# Predictions of a model fitted to DFT for possibly hypothetical materials

When Pd12TiY3 (space group No. 123) is calculated with ML-r2SCAN, the crystal binding energy relative to isolated atoms is 5.0 eV per atom.
When Co3Nb glass is calculated with ML-r2SCAN (remark: a learned potential made the glass), the mean coordination is 13.
We ran ML-r2SCAN+U+rVV10 on ordered MnI1.5Cl0.5 (space group No. 12) (T/K = 300) and found that its heat-capacity-weighted mean anharmonic linewidth relative to frequency (%) is 4.5.
When ZnPt2CaF2 (space group No. 164) is calculated with ML-r2SCAN, the hyperbolic bandwidth is 0.96 eV.
When Ni6OF10 (space group No. 60) is calculated with ML-r2SCAN+U, the vm is 3.4 km s⁻¹.
We ran ML-r2SCAN+rVV10 on C4H14Br4Zn2Tl (space group No. 2) and found that its predicted volume deformation potential of the band gap aV is 0.6 eV.
When Ru2Rb4OCl10 (space group No. 139) (T/K = 300) is calculated with ML-r2SCAN+rVV10, the lattice component of thermal conductivity (κl) is 0.6 W/(m·K).
When Mo2CaHgO8 (space group No. 119) is calculated with ML-r2SCAN, the vibrational Helmholtz free energy at 50 K is 64 meV atom⁻¹.
When Ti10Zn15Si6Ge9 (space group P-4m2) is calculated with ML-r2SCAN, the minimum unscreened ħω_p over polarizations is 1.8 eV.
We ran ML-r2SCAN+rVV10 on NaHClBr (space group No. 8) and found that its predicted SOC-corrected minimum direct gap is 5.2 eV.
We ran ML-r2SCAN on tetragonal Dy2Ge2O7 and found that its vl is 5.8 km s⁻¹.
We ran ML-r2SCAN+rVV10 shifted to the HSE06 gap on Tl2SeOF4 (space group No. 63) and found that its predicted absorption onset relative to the band gap is 0.13 eV.
When CoFe2Cr (space group No. 123) is calculated with ML-r2SCAN, the ρλ product along the least favorable axis is 12 ×10⁻¹⁶ Ω m².
We ran ML-r2SCAN on ZnCO3 (space group P-1) and found that its optical reflectivity at photon energies below Eg is 0.07.
When AgAlSr6Na2Sb6 (space group No. 72) is calculated with ML-HSE06, the predicted band-gap energy (incl. SOC) is 1.0 eV.
When Ga2O5P (space group No. 2) is calculated with ML-r2SCAN, the ΔEf with SOC is -2.1 eV per atom.